Predictions of a model fitted to DFT for known or invented materials.

[ML-r2SCAN+rVV10] In(101) on ReO3(110) (rhenium trioxide structure) (remark: this method failed a lab check): work of separation = 0.74 J/m²
[ML-r2SCAN+rVV10] NiAl(110) deposited on Si₂N₂O(010) (remark: this method failed a lab check): work of separation = 1.91 J/m²
[ML-r2SCAN+rVV10] Pt(111) deposited on WB(110) (remark: this method failed a lab check): work of separation = 4.17 J/m²
[ML-r2SCAN+rVV10] Sn(100) on CaCO3(10−14) (calcite structure) (remark: this method failed a lab check): work of separation = 0.37 J/m²
[ML-r2SCAN+rVV10] CuZn(110) deposited on LiNbO₃(112̄0) (remark: this method failed a lab check): work of separation = 0.76 J/m²
[ML-r2SCAN+rVV10] TiN(001) deposited on LaOBr(001) (remark: this method failed a lab check): work of separation = 0.32 J/m²
[ML-r2SCAN+rVV10] Mg(0001) deposited on rutile-structured SiO₂(110) (remark: this method failed a lab check): work of separation = 1.05 J/m²
[ML-r2SCAN+rVV10] Cr(110) deposited on W-terminated WC(0001) (remark: this method failed a lab check): work of separation = 5.04 J/m²
[ML-r2SCAN+rVV10] RuAl(110) deposited on PdCoO₂(011̄2) (remark: this method failed a lab check): work of separation = 2.73 J/m²
[ML-r2SCAN+rVV10] Tl(0001) deposited on MgTiO₃(0001) (remark: this method failed a lab check): work of separation = 0.59 J/m²
[ML-r2SCAN+rVV10] Cu(001) deposited on MoO₃(100) (remark: this method failed a lab check): work of separation = 1.05 J/m²
[ML-r2SCAN+rVV10] CoAl(110) deposited on ZrN(001) (remark: this method failed a lab check): work of separation = 2.66 J/m²